Surrogate-model predictions

formula & functional & remark & result \\
\hline
TiIr$_{3}$ (100) (Pm-3m)/Hf$_{2}$Si (211) (I4/mcm) interface & estimated r2SCAN+rVV10 & - & ideal work of separation (W$_{sep}$) 5.65 J m⁻² \\
Pm-3m TiRe(100) on P6/mmm LaZn5(11-21) & estimated r2SCAN+rVV10 & - & ideal work of separation (W$_{sep}$) 3.84 J m⁻² \\
NbGe$_{2}$ (0001) (P6$_{2}$22)/Cu$_{3}$Al (021) (Pmmn) interface & estimated r2SCAN+rVV10 & - & ideal work of separation (W$_{sep}$) 3.03 J m⁻² \\
V$_{3}$Si (111) (Pm-3n)/Ru (0001) (P6$_{3}$/mmc) interface & estimated r2SCAN+rVV10 & - & ideal work of separation (W$_{sep}$) 5.06 J m⁻² \\
P-6m2 TaN(11-20) on Pm-3m Ni3Ge(111) & estimated r2SCAN+rVV10 & - & ideal work of separation (W$_{sep}$) 3.78 J m⁻² \\
W$_{5}$Si$_{3}$ (101) (I4/mcm)/MoO$_{2}$ (100) (P2$_{1}$/c) interface & estimated r2SCAN+rVV10 & - & ideal work of separation (W$_{sep}$) 2.45 J m⁻² \\
In (001) (I4/mmm)/Ca (111) (Fm-3m) interface & estimated r2SCAN+rVV10 & - & ideal work of separation (W$_{sep}$) 1.64 J m⁻² \\
IrO$_{2}$ (100) (P4$_{2}$/mnm)/PrBr$_{3}$ (10-10) (P6$_{3}$/m) interface & estimated r2SCAN+rVV10 & this method failed a lab check: work of separation & ideal work of separation (W$_{sep}$) 1.06 J m⁻² \\
CoSn (10-10) (P6/mmm)/VB (010) (Cmcm) interface & estimated r2SCAN+rVV10 & - & ideal work of separation (W$_{sep}$) 3.85 J m⁻² \\
Hf (10-10) (P6$_{3}$/mmc)/CaWO$_{4}$ (112) (I4$_{1}$/a) interface & estimated r2SCAN+rVV10 & this method failed a lab check: work of separation & ideal work of separation (W$_{sep}$) 2.39 J m⁻² \\
Fm-3m RbI(110) on Pnnm CaCl2(110) & estimated r2SCAN+rVV10 & - & ideal work of separation (W$_{sep}$) 0.3 J m⁻² \\
HfRu (100) (Pm-3m)/MoO$_{2}$ (100) (P2$_{1}$/c) interface & estimated r2SCAN+rVV10 & - & ideal work of separation (W$_{sep}$) 3.48 J m⁻² \\
Pt$_{2}$Si (112) (I4/mmm)/SrBi$_{2}$Ta$_{2}$O$_{9}$ (100) (Cmc2$_{1}$) interface & estimated r2SCAN+rVV10 & this method failed a lab check: work of separation & ideal work of separation (W$_{sep}$) 1.37 J m⁻² \\
YSi$_{2}$ (10-10) (P6/mmm)/Cd (0001) (P6$_{3}$/mmc) interface & estimated r2SCAN+rVV10 & - & ideal work of separation (W$_{sep}$) 0.99 J m⁻² \\
TiO$_{2}$ (112) (I4$_{1}$/amd)/Cu$_{3}$TaS$_{4}$ (100) (P-43m) interface & estimated r2SCAN+rVV10 & - & ideal work of separation (W$_{sep}$) 0.54 J m⁻² \\
ZnGeN$_{2}$ (100) (Pna2$_{1}$)/MgCN$_{2}$ (01-12) (R-3m) interface & estimated r2SCAN+rVV10 & - & ideal work of separation (W$_{sep}$) 1.59 J m⁻² \\
I4/mmm Mn2Au(001) on R-3 TiNb3O6(10-11) & estimated r2SCAN+rVV10 & this method failed a lab check: work of separation & ideal work of separation (W$_{sep}$) 1.68 J m⁻² \\
Zr$_{5}$Te$_{6}$ (10-11) (P-3m1)/CaSe (100) (Fm-3m) interface & estimated r2SCAN+rVV10 & this method failed a lab check: work of separation & ideal work of separation (W$_{sep}$) 0.33 J m⁻² \\
Sr (0001) (P6$_{3}$/mmc)/Ta$_{2}$Ni (110) (I4/mcm) interface & estimated r2SCAN+rVV10 & - & ideal work of separation (W$_{sep}$) 2.25 J m⁻² \\
R-3m RbHoS2(0001) on P-31m SrSb2O6(10-11) & estimated r2SCAN+rVV10 & - & ideal work of separation (W$_{sep}$) 0.34 J m⁻² \\
SrO$_{2}$ (001) (I4/mmm)/AlP (100) (F-43m) interface & estimated r2SCAN+rVV10 & - & ideal work of separation (W$_{sep}$) 1.49 J m⁻² \\
Cmcm LaRh(010) on P6/mmm MgB2(10-11) & estimated r2SCAN+rVV10 & - & ideal work of separation (W$_{sep}$) 1.91 J m⁻² \\
Ag (110) (Fm-3m)/KH (110) (Fm-3m) interface & estimated r2SCAN+rVV10 & this method failed a lab check: work of separation & ideal work of separation (W$_{sep}$) 0.91 J m⁻² \\
Be(0001) on NbO(110) (niobium monoxide structure) & estimated r2SCAN+rVV10 & this method has passed no lab check, and failed one on pairs that react & separation work 2.89 J m⁻² \\
CdSiAs$_{2}$ (101) (I-42d)/InN (11-20) (P6$_{3}$mc) interface & estimated r2SCAN+rVV10 & - & ideal work of separation (W$_{sep}$) 0.69 J m⁻² \\
Al$_{3}$Sc (111) in contact with IrSi (011) & estimated r2SCAN+rVV10 & this method has passed no lab check, and failed one on pairs that react & separation work 3.06 J m⁻² \\
CaMg$_{2}$N$_{2}$ (10-11) (P-3m1)/MgGeAs$_{2}$ (110) (I-42d) interface & estimated r2SCAN+rVV10 & - & ideal work of separation (W$_{sep}$) 0.72 J m⁻² \\
ZnTe (100) (F-43m)/PbTiO$_{3}$ (210) (P4mm) interface & estimated r2SCAN+rVV10 & - & ideal work of separation (W$_{sep}$) 0.86 J m⁻² \\
Co$_{2}$MnGa (110) (Fm-3m)/W (111) (Im-3m) interface & estimated r2SCAN+rVV10 & - & ideal work of separation (W$_{sep}$) 4.87 J m⁻² \\
NiAl(110) on B-ended MgB2(10−14) (aluminium diboride structure) & estimated r2SCAN+rVV10 & this method has passed no lab check, and failed one on pairs that react & separation work 2.16 J m⁻² \\
NbO (110) (Pm-3m)/LaInO$_{3}$ (100) (Pnma) interface & estimated r2SCAN+rVV10 & this method failed a lab check: work of separation & ideal work of separation (W$_{sep}$) 2.15 J m⁻² \\
Co$_{2}$MnSi (111) (Fm-3m)/Na (111) (Im-3m) interface & estimated r2SCAN+rVV10 & - & ideal work of separation (W$_{sep}$) 1.65 J m⁻² \\